Surrogate-model predictions

formula & method & remark & work of separation [J/m²] \\
\hline
NiAl(110) on a Ta-terminated TaN(0001) (tungsten carbide type) substrate & surrogate r2SCAN+rVV10 & this method has passed no lab check, and failed one on pairs that react & 4.71 \\
P63/mmc BaAgSb(11-20) on Pnnm CaBr2(110) & surrogate r2SCAN+rVV10 & - & 0.42 \\
hexagonal Ba$_{4}$Ta$_{2}$O$_{9}$(0001)/4H SiC(0001)A interface & surrogate r2SCAN+rVV10 & - & 0.98 \\
tetragonal Hf$_{2}$Si(101)/tetragonal AgLaOS(001) interface & surrogate r2SCAN+rVV10 & this method failed a lab check: work of separation & 2.64 \\
cubic Ca(100)/monoclinic Ni$_{3}$Sn$_{4}$(100) interface & surrogate r2SCAN+rVV10 & - & 2.27 \\
tetragonal In(110)/cubic LuS(100) interface & surrogate r2SCAN+rVV10 & - & 1.11 \\
triclinic Bi$_{4}$O$_{7}$(100)/rhombohedral CdCl$_{2}$(0001) interface & surrogate r2SCAN+rVV10 & - & 0.19 \\
Sc(0001) on a Ga-terminated 211 MAX-structured Ti$_{2}$GaC(0001) substrate & surrogate r2SCAN+rVV10 & this method has passed no lab check, and failed one on pairs that react & 3.41 \\
V(110) on TiSi(210) (FeB structure) & surrogate r2SCAN+rVV10 & this method has passed no lab check, and failed one on pairs that react & 4.13 \\
hexagonal ScTe(10$\bar{1}$1)/cubic VTc(100) interface & surrogate r2SCAN+rVV10 & - & 3.73 \\
I222 Ag2BaSnSe4(010) on R3m InSe(0001) & surrogate r2SCAN+rVV10 & - & 0.22 \\
W(110) on Ni2Si(100) (Co2Si structure) & surrogate r2SCAN+rVV10 & this method has passed no lab check, and failed one on pairs that react & 4.39 \\